Formula, Symmetry, Functional, ρ_calc [g/cm3]
Er2ScO6, C2/m, ML-r2SCAN+U, 7.39